{"compound": "PtBi2Se", "space_group": "P21/c", "method": "ML-r2SCAN+rVV10", "predicted band gap [eV]": 0.00}
{"compound": "Rb2Ag3Cl8", "space_group": "P4/mmm", "method": "ML-r2SCAN+rVV10", "predicted band gap [eV]": 0.00}
{"compound": "TlCu4Se3", "space_group": "P4/mmm", "method": "ML-r2SCAN+rVV10", "predicted band gap [eV]": 0.00}
{"compound": "Ba5Hf2S11", "space_group": "P1", "method": "ML-r2SCAN+rVV10", "predicted band gap [eV]": 1.20}
{"compound": "ZrZn2", "space_group": "I4/mmm", "method": "ML-DFT (r2SCAN)", "predicted band gap [eV]": 0.00}
{"compound": "Zn3InAl2", "space_group": "C2/m", "method": "ML-DFT (r2SCAN)", "predicted band gap [eV]": 0.00}
{"compound": "C6H13Cl2NO", "space_group": "P-1", "method": "ML-r2SCAN+rVV10", "predicted band gap [eV]": 5.26}
{"compound": "Li3Pu2AgTe3Se3", "space_group": "C2/m", "method": "ML-r2SCAN+rVV10", "predicted band gap [eV]": 0.00}